At the ML-r²SCAN+rVV10 with HSE06 band edges level, CsCl-type TbMg (110) on a skutterudite IrSb₃ (110) substrate (remark: this method failed a lab check; 4f levels left out) shows a Schottky barrier to the conduction band of 0.74 eV.
At the ML-r²SCAN+rVV10 with HSE06 band edges level, D0a Cu₃Al (001) on an orthorhombic CaTiO₃ (001) substrate (remark: this method failed a lab check) shows a Schottky barrier to the conduction band of 0.19 eV.